{"compound": "NaZr6NbN5", "space_group": "P-1", "method": "ML-hybrid DFT (HSE06)", "predicted band gap [eV]": 0.00}